Machine-learning estimates, not calculations

With ML-estimated HSE06, we obtain for a complex of I replacing an O atom and Mg on the Hf site in monoclinic HfO2 in P21/c a binding energy of the -3 complex of 0.8 eV.

With ML-estimated r2SCAN, we obtain for W migration by the interstitial mechanism in Ga2O3 in C2/m (β-phase, charge +2) a long-range migration barrier of 1.19 eV.

Calculations on substitutional Be on the Ga site adjacent to the Ga interstitial in wurtzite GaN in P63mc with estimated HSE06 (remark: shallow levels aren't counted) yield a +2/0 charge-state transition energy above the VBM of 2.94 eV.

With surrogate HSE06, we obtain for a complex of C at an O site and S substituting for O in HfZrO4 in Pc (an ordered alloy) (remark: shallow levels aren't counted) a ε(+8/+6) − E_V of 1.16 eV.

With ML-predicted HSE06, we obtain for the first-neighbour pair formed by Se on the P sublattice and one N atom in place of a host P atom in zinc-blende GaP in F-43m a binding energy for all-neutral constituents of 0.04 eV.

Calculations on the -2 state of vacancy-mediated Be_Zn (V_Zn partner) in ZnS (zinc-blende) with surrogate r2SCAN yield a kinetic barrier to long-range diffusion of 1.54 eV.

With ML-HSE06, we obtain for platinum at a silicon site paired with a nitrogen interstitial in silicon (remark: shallow levels aren't counted) a (+1/0) level measured from the valence band maximum of 0.34 eV.

With ML-predicted HSE06, we obtain for the Al_Si-Be_i pair in 3C-SiC a binding energy (positive if they attract) (between neutral defects) of 3.25 eV.

Calculations on the S_N–V_N complex carrying total charge +4 in Si2N2O (orthorhombic) with ML-HSE06 yield an energy barrier for diffusion (excluding formation) of 3.48 eV.

Calculations on a complex of one Ga atom in place of a host Zn atom and Nb on the Ga sublattice at nearest-neighbour separation in InGaZnO4 in P2/m (an ordered alloy) with ML-estimated HSE06 yield a binding energy (positive if they attract) (between neutral defects) of -0.62 eV.

With ML-estimated HSE06, we obtain for S_O + V_O complex, q = -2 in Al2O3 in R-3c (corundum) a migration barrier of 5.41 eV.

Calculations on substitutional Br on the O sublattice diffusing with a O vacancy in the +3 charge state in litharge-type SnO with surrogate HSE06 yield a migration barrier of 1.91 eV.

Calculations on the As_Ga-Cl_i pair in zinc-blende GaAs with ML-HSE06 (remark: shallow levels aren't counted) yield an energy of the +1/0 transition below the conduction band bottom of 0.45 eV.

Calculations on a complex of Ga replacing a Sc atom and a N interstitial in cubic Sc2O3 with ML-predicted HSE06 (remark: shallow levels aren't counted) yield a E(-1/-2) − E_VBM of 4.23 eV.

With ML-estimated HSE06, we obtain for the Cu_Ca-Na_Ca complex in alpha-CaF2 a binding energy (attraction positive) for Cu_Ca(0) + Na_Ca(-1) → Cu_Ca–Na_Ca(-1) of 0.29 eV.

Calculations on Pd_i in the +2 charge state in AlN (wurtzite) with ML-estimated HSE06 yield a migration enthalpy of 1.61 eV.

Calculations on a missing O atom beside a Mg_Si substitution in hafnon, HfSiO4 with ML-HSE06 (remark: shallow levels aren't counted) yield an energy of the +2/0 transition above the valence band top of 0.94 eV.

With ML-predicted HSE06, we obtain for a Li_Ge substitution next to a Li_i interstitial in tetragonal GeO2 (remark: shallow levels aren't counted) a thermodynamic charge transition level (0/-1) from the valence band of 1 eV.

Calculations on P in interstitial configuration [+3] in WSe2 (bulk 2H) with ML-estimated HSE06 yield a migration barrier of 1.4 eV.

Calculations on the first-neighbour pair formed by one La atom in place of a host B atom and the Si_B substitutional defect in bulk hexagonal BN with ML-estimated HSE06 yield a binding energy when E_F lies at the valence band's top of -0.45 eV.

With ML-predicted HSE06, we obtain for the Sr-on-Si substitution next to one P atom in place of a host Si atom in α-quartz SiO2 a binding energy (positive if they attract) (P_Si(+1) + Sr_Si(-1) → P_Si–Sr_Si(0)) of 1.87 eV.

With surrogate HSE06, we obtain for interstitial N next to interstitial N in wurtzite BeO (remark: shallow levels aren't counted) a transition level above valence band (0/-2) of 4.95 eV.

Calculations on the 1NN complex of a single Sr atom replacing In with Li substituting for In in bixbyite In2O3 in Ia-3 with estimated HSE06 yield a charge-conserving binding energy for Li_In(0) + Sr_In(-1) → Li_In–Sr_In(-1) of 0.95 eV.

With ML-estimated HSE06, we obtain for the first-neighbour pair formed by Ca at a site normally held by Zr and Hf at a site normally held by Zr in monoclinic ZrO2 a binding energy (positive if they attract) (Fermi level at mid-gap) of 0.02 eV.

With ML-predicted HSE06, we obtain for the Y-on-Cd substitution with one K atom in place of a host Cd atom as its nearest neighbour in zinc-blende CdTe an equilibrium binding energy at the conduction band's bottom of 0.24 eV.

Calculations on the Au interstitial in charge state -1 in GaSb in F-43m (zinc-blende) with surrogate r2SCAN yield a hopping barrier for long-range diffusion of 0.61 eV.

Calculations on La on Sn's site next to interstitial H in cassiterite (SnO2) with estimated HSE06 yield a complex binding energy for total charge +2 of 0.28 eV.

Calculations on interstitial I atoms in charge state -1 in Si3N4 in P63/m (β-phase) with surrogate HSE06 yield a migration barrier of 0.08 eV.

With ML-estimated HSE06, we obtain for interstitial C next to interstitial Li in wurtzite ZnO a charge-conserving binding energy for C_i(0) + Li_i(+1) → C_i–Li_i(+1) of 0.42 eV.

With ML-HSE06, we obtain for interstitial F next to a Li_i interstitial in zinc-blende ZnSe a pair binding energy (F_i(-1) + Li_i(+1) → F_i–Li_i(0)) of 0.63 eV.

Calculations on substitutional Zn on the W sublattice paired with a Cu atom at an interstitial site in bulk 2H-WS2 with ML-estimated HSE06 yield a binding energy at E_F = the conduction band's bottom of 1.53 eV.

With ML-HSE06, we obtain for O(i)(0) in zinc-blende AlAs a diffusion barrier of 2.2 eV.